Compound & Method & Interfacial dipole energy [eV] \\
\hline
P42/mnm ZnF2(100) on R-3 MgTiO3(0001) & ML-r2SCAN+rVV10 & 0.61 \\
cubic SrTiO$_{3}$(110)/tetragonal SnO$_{2}$(100) & ML-r2SCAN+rVV10 & -1.50 \\